Learned estimates of DFT results for known or invented materials (not simulated directly):

compound	space group	case	functional	heat of solution ΔH_sol from the pure element [eV]
Sb	R-3m	dilute Ba solute	ML-r2SCAN+rVV10	-1.1
Ag	Fm-3m	dilute Se solute	ML-r2SCAN	0.1